According to ML-r2SCAN, Cr8Sn2B3 in Pmmn, orthorhombic has a d ln M/d ln V of 1.7.
At the ML-r2SCAN+U level, K2Ni3(HAsO3)4 in R-3m, rhombohedral shows a d ln M/d ln V of 0.0.
According to ML-r2SCAN+U, Ti2Cr2RuF15 in Ibam, orthorhombic has a d ln M/d ln V of 0.1.
According to ML-r2SCAN, LaCoF6 in R-3, rhombohedral has a d ln M/d ln V of 0.0.
According to ML-r2SCAN+U, VGe2Bi14I38 in P-1, triclinic has a d ln M/d ln V of 0.0.
At the ML-r2SCAN level, Ru4S3F9 in P1 shows a d ln M/d ln V of 0.4.
According to ML-r2SCAN, Sr2MnAs2 in Cmc2_1, orthorhombic has a d ln M/d ln V of 0.2.
According to ML-r2SCAN, HfMnCu4 in C2/m has a d ln M/d ln V of 0.5.
According to ML-r2SCAN+U, Ba2CrTaO6 in I4/m, tetragonal has a d ln M/d ln V of 0.2.
According to ML-r2SCAN+U, Cs2Mn3(HPO3)4 in R-3m has a d ln M/d ln V of 0.0.
At the ML-r2SCAN level, Mn3TcN in Pm-3m, cubic shows a d ln M/d ln V of 1.0.
According to ML-r2SCAN, Pr4Zr3Al2Ni in Pmmn, orthorhombic (remark: 4f moments left out) has a d ln M/d ln V of 4.9.
According to ML-r2SCAN, Ta4NbCo9C8 in Pmn21 has a d ln M/d ln V of 2.2.
According to ML-r2SCAN, Nd5Ni12Ir8Au5 in P-6m2 (remark: 4f moments left out) has a d ln M/d ln V of 3.4.
At the ML-r2SCAN level, AlRu2Co6 in P321, trigonal shows a d ln M/d ln V of 0.9.